Estimated by a model fitted to DFT

[ML-estimated HSE06] rutile germanium dioxide, diffusion of interstitial nitrogen, charge state +3: migration barrier = 1.14 eV
[surrogate HSE06] SnO2 (P42/mnm), Cd migration by the interstitial mechanism, rutile, charge +2: migration barrier = 0.19 eV
[surrogate HSE06] silicon, complex of a substitutional platinum dopant and nickel in an interstitial position: binding energy (positive if they attract) (Pt_Si(0) + Ni_i(0) → Pt_Si–Ni_i(0)) = 0.53 eV
[ML-HSE06] 4H-silicon carbide (P63mc), complex of an aluminum substitutional on silicon and a chlorine substitutional on carbon (remark: shallow levels aren't counted): transition level above valence band (+2/+1) = 2.24 eV
[estimated HSE06] zinc-blende InP (F-43m), N on P's site next to interstitial Cr: binding energy (positive if they attract) (N_P(0) + Cr_i(+1) → N_P–Cr_i(+1)) = 0.26 eV
[ML-HSE06] wurtzite GaN (P63mc), Li on Ga's site next to Si on N's site (remark: shallow levels aren't counted): transition level above valence band (+1/-1) = 1.85 eV
[ML-estimated HSE06] zirconium silicate (I41/amd), complex of an aluminum substitutional on zirconium and cobalt in an interstitial position (remark: shallow levels aren't counted): transition level below conduction band (0/-1) = 0.67 eV
[estimated r2SCAN] cadmium telluride, migration of the C_Te–V_Te pair, charge state +2: migration barrier = 1.36 eV
[ML-HSE06] θ-alumina, complex of a silver substitutional on aluminum and antisite oxygen on the aluminum sublattice: binding energy (positive if they attract) (Ag_Al(0) + O_Al(+1) → Ag_Al–O_Al(+1)) = 1.11 eV
[ML-predicted HSE06] gallium arsenide, complex of a selenium substitutional on arsenic and a silicon substitutional on gallium (remark: shallow levels aren't counted): transition level above valence band (+2/0) = 1.11 eV
[ML-HSE06] HfO2 (P21/c), Cr migration by the interstitial mechanism, monoclinic, charge +2: migration barrier = 3.06 eV
[ML-estimated r2SCAN] zinc telluride, migration of the As_Te–V_Te pair, charge state +1: migration barrier = 1.56 eV